{"compound": "LuCuO2", "space_group": "R-3m", "method": "ML-r2SCAN", "Tr(κ_L)/3 of the isotopically pure material at 300 K (BTE, r2SCAN functional) [W/(m·K)]": 20}
{"compound": "Hf1 La1 Se6 Y1 Yb1", "space_group": "R3, rhombohedral", "method": "ML-r2SCAN", "Tr(κ_L)/3 of the isotopically pure material at 300 K (BTE, r2SCAN functional) [W/(m·K)]": 1.7}
{"compound": "Li1 P1 Sr1", "space_group": "Pnma, orthorhombic", "method": "ML-r2SCAN", "Tr(κ_L)/3 of the isotopically pure material at 300 K (BTE, r2SCAN functional) [W/(m·K)]": 3.2}
{"compound": "Ba1 F8 Mg2 Sr1", "space_group": "I-4, tetragonal", "system": "temperature: 300", "method": "ML-r2SCAN", "Tr(κ_L)/3 of the isotopically pure material at 300 K (BTE, r2SCAN functional) [W/(m·K)]": 1.3}
{"compound": "Bi2 Ga3 In1 Na4 Sb14", "space_group": "Pm, monoclinic", "system": "temperature: 300", "method": "ML-r²SCAN+rVV10", "Tr(κ_L)/3 of the isotopically pure material at 300 K (BTE, r2SCAN functional) [W/(m·K)]": 0.6}
{"compound": "Cs1 Li1 Se4 Si1 Zn1", "space_group": "C2/c, monoclinic", "method": "ML-r²SCAN+rVV10", "Tr(κ_L)/3 of the isotopically pure material at 300 K (BTE, r2SCAN functional) [W/(m·K)]": 0.8}
{"compound": "Cd7 Hg1 I24 Na8", "space_group": "I4_122, tetragonal", "method": "ML-r2SCAN", "Tr(κ_L)/3 of the isotopically pure material at 300 K (BTE, r2SCAN functional) [W/(m·K)]": 0.24}
{"compound": "Zn3SeS2", "space_group": "Cc", "method": "ML-r2SCAN", "Tr(κ_L)/3 of the isotopically pure material at 300 K (BTE, r2SCAN functional) [W/(m·K)]": 19}
{"compound": "Ba4 F14 Zn3", "space_group": "P-62m, hexagonal", "system": "at 300 K", "method": "ML-r2SCAN", "lattice contribution to thermal conductivity in the isotopically pure limit [W/(m·K)]": 1.1}
{"compound": "O9 Rb1 Ru1 Sr2 V2", "space_group": "P2_1/c, monoclinic", "system": "at 300 K", "method": "ML-r2SCAN", "lattice contribution to thermal conductivity in the isotopically pure limit [W/(m·K)]": 1.7}
{"compound": "Cs3 Po3 Sn1", "space_group": "C2/m, monoclinic", "system": "temperature: 300", "method": "ML-r²SCAN+rVV10", "Tr(κ_L)/3 of the isotopically pure material at 300 K (BTE, r2SCAN functional) [W/(m·K)]": 0.26}
{"compound": "Cd3 S8 Ta2", "space_group": "Pbam, orthorhombic", "system": "at 300 K", "method": "ML-r2SCAN", "lattice contribution to thermal conductivity in the isotopically pure limit [W/(m·K)]": 2.8}
{"compound": "In2 Mg1 O6 Si1", "space_group": "P2_1/c, monoclinic", "method": "ML-r2SCAN", "Tr(κ_L)/3 of the isotopically pure material at 300 K (BTE, r2SCAN functional) [W/(m·K)]": 6}
{"compound": "Cu12 La3 O18 Y5", "space_group": "Fmmm, orthorhombic", "system": "temperature: 300", "method": "ML-r2SCAN", "Tr(κ_L)/3 of the isotopically pure material at 300 K (BTE, r2SCAN functional) [W/(m·K)]": 2.2}
{"compound": "Co1 Mo1 O6 Sb1", "space_group": "P4_2nm, tetragonal", "system": "at 300 K", "method": "ML-r²SCAN+U", "lattice contribution to thermal conductivity in the isotopically pure limit [W/(m·K)]": 14}
{"compound": "S6 Sc3 Tl1", "space_group": "C2, monoclinic", "system": "temperature: 300", "method": "ML-r2SCAN", "Tr(κ_L)/3 of the isotopically pure material at 300 K (BTE, r2SCAN functional) [W/(m·K)]": 1.5}
{"compound": "Li1 Lu1 Te2", "space_group": "P3m1, trigonal", "system": "temperature: 300", "method": "ML-r2SCAN", "Tr(κ_L)/3 of the isotopically pure material at 300 K (BTE, r2SCAN functional) [W/(m·K)]": 5}
{"compound": "Np1 Pb2 Rb3 S6", "space_group": "C2/m, monoclinic", "method": "ML-r²SCAN+rVV10", "Tr(κ_L)/3 of the isotopically pure material at 300 K (BTE, r2SCAN functional) [W/(m·K)]": 1.2}
{"compound": "F2 Se1 Sr2", "space_group": "I4/mmm, tetragonal", "method": "ML-r2SCAN", "Tr(κ_L)/3 of the isotopically pure material at 300 K (BTE, r2SCAN functional) [W/(m·K)]": 5}
{"compound": "Ba3 Ca1 O4", "space_group": "Cm, monoclinic", "system": "at 300 K", "method": "ML-r²SCAN+U", "lattice contribution to thermal conductivity in the isotopically pure limit [W/(m·K)]": 2.9}
{"compound": "cadmium fluoride", "space_group": "Pa-3, cubic", "system": "at 300 K", "method": "ML-r2SCAN", "lattice contribution to thermal conductivity in the isotopically pure limit [W/(m·K)]": 3}
{"compound": "As1 Nb1 Os1", "space_group": "F-43m, cubic", "method": "ML-r²SCAN+D4", "Tr(κ_L)/3 of the isotopically pure material at 300 K (BTE, r2SCAN functional) [W/(m·K)]": 33}
{"compound": "Ag1 P2 Rb5", "space_group": "P6_3/mmc, hexagonal", "method": "ML-r²SCAN+rVV10", "Tr(κ_L)/3 of the isotopically pure material at 300 K (BTE, r2SCAN functional) [W/(m·K)]": 0.7}
{"compound": "K1 Na1 O2 Pd1", "space_group": "Cccm, orthorhombic", "system": "at 300 K", "method": "ML-r²SCAN+U", "lattice contribution to thermal conductivity in the isotopically pure limit [W/(m·K)]": 7}
{"compound": "Ba3 Fe2 O9 W1", "space_group": "R3, rhombohedral", "system": "at 300 K", "method": "ML-r²SCAN+U", "lattice contribution to thermal conductivity in the isotopically pure limit [W/(m·K)]": 3}
{"compound": "Mn1 O2 Zn1", "space_group": "I-42d, tetragonal", "system": "at 300 K", "method": "ML-r²SCAN+U", "lattice contribution to thermal conductivity in the isotopically pure limit [W/(m·K)]": 26}
{"compound": "Ba2CdAs2", "space_group": "Pmmn", "system": "temperature: 300", "method": "ML-r²SCAN+rVV10", "Tr(κ_L)/3 of the isotopically pure material at 300 K (BTE, r2SCAN functional) [W/(m·K)]": 1.5}
{"compound": "SnP2O6", "space_group": "Pbca", "method": "ML-r2SCAN", "Tr(κ_L)/3 of the isotopically pure material at 300 K (BTE, r2SCAN functional) [W/(m·K)]": 1.2}
{"compound": "Ge3 Ni4 O12 Pd2 Se1", "space_group": "P2_1/c, monoclinic", "system": "at 300 K", "method": "ML-r²SCAN+U+rVV10", "lattice contribution to thermal conductivity in the isotopically pure limit [W/(m·K)]": 11}
{"compound": "Ge2Te3", "space_group": "C2", "system": "temperature: 300", "method": "ML-r²SCAN+rVV10", "Tr(κ_L)/3 of the isotopically pure material at 300 K (BTE, r2SCAN functional) [W/(m·K)]": 0.5}
{"compound": "VNbS3", "space_group": "P-6m2", "system": "temperature: 300", "method": "ML-r2SCAN", "Tr(κ_L)/3 of the isotopically pure material at 300 K (BTE, r2SCAN functional) [W/(m·K)]": 37}
{"compound": "Ge1 Mg2 Se4", "space_group": "I4/mcm, tetragonal", "system": "at 300 K", "method": "ML-r2SCAN", "lattice contribution to thermal conductivity in the isotopically pure limit [W/(m·K)]": 2.8}